These calculated values have been blurred a little, so none is exact

formula	space group	case	theory	result
CoSi2	Fm-3m	P migration by the vacancy mechanism, fluorite-type, on Si's site, paired with a vacancy of Si	approximate r2SCAN meta-GGA	migration barrier (in all three dimensions) 1.89 eV
rutile SnO2	P42/mnm	migration of the calcium interstitial, q = +2	approximate r2SCAN meta-GGA	migration barrier (along [0 0 1]) 0.33 eV